| Crystal | Space group | System | Functional | Remark | Result |
|---|---|---|---|---|---|
| strontium beryllium zinc phosphide Sr₂BeZn₃P₄ | P2₁/m, #11 | (001) facet | an ML model of the study of adsorption in HSE06 (starting from r2SCAN's structures) | - | energy of oxygen adsorption with the Heyd–Scuseria–Ernzerhof (HSE06) functional 0.34 eV |
| LuVBi₂ intermetallic | P4/nmm, #129 | (100) facet | ML-r2SCAN+rVV10 | - | WF 3.98 eV |
| copper indium strontium oxide Cu₅In₄SrO₁₀ | Pmc2₁, #26 | - | ML-r2SCAN+U | - | compression modulus 129 GPa |
| In₀.₇₅Ga₀.₂₅As₀.₈₁₂₅Sb₀.₁₈₇₅/GaAs₀.₁₈₇₅Sb₀.₈₁₂₅ heterojunction on GaAs(001) | - | - | ML-HSE06 + SOC | this method failed a lab check | conduction band offset (GaAs₀.₁₈₇₅Sb₀.₈₁₂₅ relative to In₀.₇₅Ga₀.₂₅As₀.₈₁₂₅Sb₀.₁₈₇₅) 0.65 eV |
| Mg₄Ga₃CN₄O₄(010) slab | Pca2₁, #29 | from the bulk band edges | ML-hybrid DFT (HSE06) | - | IP 5.03 eV |
| hafnium tungsten oxide HfWO₅ | P-1, #2 | (121) facet | ML-DFT (r2SCAN) | - | surface energy σ 0.78 J/m2 |
| Cr(110) deposited on δ-MoN-structured MoN(0001) | - | - | ML-r2SCAN+rVV10 | this method failed a lab check | work of separation W_sep 4.65 J/m2 |
| ordered BaIn₀.₇₅Ga₀.₂₅ | Pmm2, #25 | - | ML-DFT (r2SCAN) | - | enthalpy of formation -0.52 eV per atom |